Learned estimates of DFT results for possibly hypothetical materials.

We ran ML-r2SCAN on a film of TiS on AlN(0001) and found that its interface energy is 1.54 J/m².